{"compound": "GaPO₄(0001) (P3₁21) on top of HfO₂(101) (P4₂/nmc)", "method": "ML-r²SCAN+rVV10 with HSE06 band edges", "valence-band offset (GaPO₄ minus HfO₂) [eV]": -0.87}
{"compound": "Fm-3m LiF(100) on I-42m Cu2ZnSiTe4(001)", "method": "ML-r²SCAN+rVV10 with HSE06 band edges", "valence-band offset (LiF minus Cu₂ZnSiTe₄) [eV]": -5.43}
{"compound": "Ba₄As₂O(001) (I4/mmm) on top of Cs₂O(101̄4) (R3̄m), coincidence cell 3", "method": "ML-r²SCAN+rVV10 with HSE06 band edges", "valence-band offset (Ba₄As₂O minus Cs₂O) [eV]": 1.21}
{"compound": "InSe(0001) (P6₃/mmc) on top of AgAlSe₂(101) (I4̄2d)", "method": "ML-r²SCAN+rVV10 with HSE06 band edges", "valence-band offset (InSe minus AgAlSe₂) [eV]": 0.25}
{"compound": "Ca₂ZnN₂(001) (I4/mmm) on top of SrGd₂O₄(001) (Pnma)", "method": "ML-r²SCAN+rVV10 with HSE06 band edges", "remark": "4f levels left out", "valence-band offset (Ca₂ZnN₂ minus SrGd₂O₄) [eV]": 2.54}
{"compound": "I-42d CuGaSe2(101) on P-43m Cu3NbSe4(100)", "method": "ML-r²SCAN+rVV10 with HSE06 band edges", "valence-band offset (CuGaSe₂ minus Cu₃NbSe₄) [eV]": 0.28}
{"compound": "P212121 BaSiO3(001) on R-3m Bi2Se3(0001)", "method": "ML-r²SCAN+rVV10 with HSE06 band edges", "valence-band offset (BaSiO₃ minus Bi₂Se₃) [eV]": -0.98}
{"compound": "BN(110) (F4̄3m) on top of ZrS₃(001) (P2₁/m)", "method": "ML-r²SCAN+rVV10 with HSE06 band edges", "valence-band offset (BN minus ZrS₃) [eV]": -1.05}
{"compound": "Fm-3m ZrO2(110) on Pnma SnSe(100)", "method": "ML-r²SCAN+rVV10 with HSE06 band edges", "valence-band offset (ZrO₂ minus SnSe) [eV]": -2.81}
{"compound": "PbCl₂(100) (Pnma) on top of ErAgSb(110) (F4̄3m)", "method": "ML-r²SCAN+rVV10 with HSE06 band edges", "remark": "4f levels left out", "valence-band offset (PbCl₂ minus ErAgSb) [eV]": -3.02}
{"compound": "F-43m InAs(111)A on P-421m BaTe3(001)", "method": "ML-r²SCAN+rVV10 with HSE06 band edges", "valence-band offset (InAs minus BaTe₃) [eV]": 0.54}
{"compound": "YVO₄(110) (I4₁/amd) on top of Ba₂HfS₄(001) (I4/mmm)", "method": "ML-r²SCAN+rVV10 with HSE06 band edges", "valence-band offset (YVO₄ minus Ba₂HfS₄) [eV]": -2.76}
{"compound": "MgBr₂(0001) (P3̄m1) on top of LaGaO₃(100) (Pnma)", "method": "ML-r²SCAN+rVV10 with HSE06 band edges", "valence-band offset (MgBr₂ minus LaGaO₃) [eV]": -0.62}
{"compound": "MgO(100) (Fm3̄m) on top of PbTe(100) (Fm3̄m), coincidence cell 2", "method": "ML-r²SCAN+rVV10 with HSE06 band edges", "valence-band offset (MgO minus PbTe) [eV]": -1.81}
{"compound": "SrZrO₃(110) (Pm3̄m) on top of BaHfN₂(001) (P4/nmm)", "method": "ML-r²SCAN+rVV10 with HSE06 band edges", "valence-band offset (SrZrO₃ minus BaHfN₂) [eV]": -3.34}
{"compound": "K₂Se₃(100) (Cmc2₁) on top of PbO(111) (Fm3̄m)", "method": "ML-r²SCAN+rVV10 with HSE06 band edges", "valence-band offset (K₂Se₃ minus PbO) [eV]": -0.86}
{"compound": "GaSe(0001) (P6₃/mmc) on top of LaYO₃(001) (Pnma)", "method": "ML-r²SCAN+rVV10 with HSE06 band edges", "valence-band offset (GaSe minus LaYO₃) [eV]": 0.31}
{"compound": "Tl₂BeF₄(001) (Pnma) on top of CeO₂(110) (Fm3̄m)", "method": "ML-r²SCAN+rVV10 with HSE06 band edges", "valence-band offset (Tl₂BeF₄ minus CeO₂) [eV]": -0.17}
{"compound": "ZnTe(110) (F4̄3m) on top of Cu₃NbS₄(110) (P4̄3m), coincidence cell 3", "method": "ML-r²SCAN+rVV10 with HSE06 band edges", "valence-band offset (ZnTe minus Cu₃NbS₄) [eV]": 0.59}
{"compound": "CaZrO₃(001) (Pnma) on top of CuGaSe₂(101) (I4̄2d), coincidence cell 2", "method": "ML-r²SCAN+rVV10 with HSE06 band edges", "valence-band offset (CaZrO₃ minus CuGaSe₂) [eV]": -2.78}
{"compound": "LiB₃O₅(100) (Pna2₁) on top of Na₃P(0001) (P6₃/mmc)", "method": "ML-r²SCAN+rVV10 with HSE06 band edges", "valence-band offset (LiB₃O₅ minus Na₃P) [eV]": -5.58}
{"compound": "SrF₂(111) (Fm3̄m) on top of CaSc₂O₄(100) (Pnma)", "method": "ML-r²SCAN+rVV10 with HSE06 band edges", "valence-band offset (SrF₂ minus CaSc₂O₄) [eV]": -3.70}
{"compound": "SrTiO₃(100) (Pm3̄m) on top of BN(110) (F4̄3m)", "method": "ML-r²SCAN+rVV10 with HSE06 band edges", "valence-band offset (SrTiO₃ minus BN) [eV]": -0.65}
{"compound": "MgAl₂O₄(100) (Fd3̄m) on top of SnO₂(110) (P4₂/mnm)", "method": "ML-r²SCAN+rVV10 with HSE06 band edges", "valence-band offset (MgAl₂O₄ minus SnO₂) [eV]": -0.33}